Rough figures, taken from calculations and perturbed at random

According to approximate HSE06, the W-Y pair (WHf–YHf) in ordered Hf<sub>0.5</sub>Zr<sub>0.5</sub>O<sub>2</sub> [Pc, No. 7] (ordered alloy) has an E<sub>bind</sub> (positive means attraction) for W<sub>Hf</sub><sup>0</sup> + Y<sub>Hf</sub><sup>-</sup> -> (W<sub>Hf</sub>–Y<sub>Hf</sub>)<sup>-</sup> of 0.05 eV.
According to approximate HSE06, the C-Mg pair (CSi–MgSi) in 4H-SiC [P6<sub>3</sub>mc, No. 186] has an E<sub>bind</sub> (positive means attraction) for C<sub>Si</sub><sup>0</sup> + Mg<sub>Si</sub><sup>0</sup> -> (C<sub>Si</sub>–Mg<sub>Si</sub>)<sup>0</sup> of 0.54 eV.
At the approximate HSE06 level, the F-vacancy pair (FO–VAl) in α-Al<sub>2</sub>O<sub>3</sub> shows a (0/-) CTL above the VBM of 1.85 eV.
At the approximate HSE06 level, the Zn-vacancy pair (ZnAl–VAl) in AlN (remark: Zn_Al–v_Al(-4) may not be converged; Zn_Al–v_Al can rearrange into a lower defect; v_Al can rearrange into a lower defect) shows an E<sub>bind</sub> (positive means attraction) for Fermi level at the conduction band minimum of -1.54 eV.